Machine-learning estimates for real and hypothetical materials (not first-principles results)

ML-r2SCAN predicts that Mg₄N₄Zr (Pmn2₁, orthorhombic) has a mean electron mass of 0.38 electron masses. ML-r2SCAN+rVV10 predicts that Be₁₂C₅MgN₂ (R3̄m, rhombohedral) has a mean electron mass of 0.42 electron masses. ML-r2SCAN predicts that Ga₃HoO₇Sr (Cmm2, orthorhombic) has a mean electron mass of 0.39 electron masses. ML-r2SCAN+rVV10 predicts that Sb₃ScTe₆ (P2₁/c, monoclinic) has a mean electron mass of 0.51 electron masses. ML-r2SCAN+rVV10 predicts that Ba₂HfSSe₃ (P2₁, monoclinic) has a mean electron mass of 0.41 electron masses. ML-r2SCAN predicts that Cs₁₁O₁₃Sb₃ (Pm, monoclinic) has a mean electron mass of 0.50 electron masses. ML-r2SCAN predicts that Ag₂HfO₃ (R3c, rhombohedral) has a mean electron mass of 0.52 electron masses. ML-r2SCAN predicts that F₈H₂Li₂Pd (Amm2, orthorhombic) has a mean electron mass of 4.0 electron masses.